Output of a DFT surrogate for materials that may not exist (not calculations)

Crystal; Theory; Remark; Result
hexagonal MoTe₂(0001) on RbTmO₂(101̄4); ML-r2SCAN+rVV10 with HSE06 band edges; 4f levels left out; valence offset (film less substrate) 0.3 eV
V₃Si–InGaP₂(001) interface; ML-DFT (r2SCAN); -; interface energy 0.2 J/m²